A fitted model's guesses for possibly hypothetical materials.

Formula; Space group; Theory; Static k value
Ba2SbH; R-3m; ML-HSEsol; 21
Sn6PH3; Cmc2_1; ML-HSEsol; 15
NaVO3; P4mm; ML-HSE06; 22
RhTaO4; Pna2_1; ML-r2SCAN; 28
RbAgZrSeS2; P21/m; ML-r2SCAN and r2SCAN+rVV10; 20
SrAl8O13; P4_122; ML-r2SCAN+rVV10; 12
PdSr3Se9; P21/c; ML-r2SCAN and HSE06; 13
PtSO4; C2/c; ML-r2SCAN; 5.0
Ta2Al3In3S2N8; C2/c; ML-r2SCAN; 15
Sr3Ga3TaGe2O14; P321; ML-r2SCAN; 14
BaZrTeO6; P-31c; ML-r2SCAN and HSE06; 11
NaZn15Co9NiO32; P-1; ML-r2SCAN+U, with PBEsol+U's ε∞; 16
Cd4MoH4Pb3O12; Cm; ML-r2SCAN; 20
Ba6SrCaF16; P3_221; ML-r2SCAN and HSE06; 9
Sb2SnO6; F222; ML-r2SCAN+U, with HSE06's ε∞; 18
CuSnF6; P-1; ML-r2SCAN and HSE06; 5.4
Ra2LaTaO6; C2/m; ML-r2SCAN; 42
Al7V4InSe2O14; P21/c; ML-r2SCAN+U and HSE06; 9
PbPr2S4; I-42d; ML-HSE06; 44
AgTiO(AsO4); Pm; ML-HSE06; 18
Cr2SiO4; Pnma; ML-r2SCAN+U and HSE06; 8
Sc10CrTe2S14; C2/m; ML-r2SCAN; 19
Na3BiO4; P2/c; ML-r2SCAN; 11
PbSnF4; P4/mmm; ML-r2SCAN; 51